Estimated by a model fitted to DFT

- 4H-carborundum (P63mc, #186), carbon-site magnesium neighboring silicon-site fluorine: ML-HSE06 (remark: shallow levels aren't counted) (3+/2+) triple donor level above the valence band 0.16 eV
- monoclinic hafnium dioxide (P21/c, #14), carbon interstitial neighboring hafnium-site barium: ML-HSE06 E_bind ((Ba_Hf-C_i)′ formed from Ba_Hf′′ + C_i^•, positive if bound) 1.31 eV